Learned estimates of DFT results for real and hypothetical materials (not simulated directly).

ML-HSE06 predicts that triclinic In6VBr6Cl2 in P-1 has a predicted bandgap of 1.61 eV.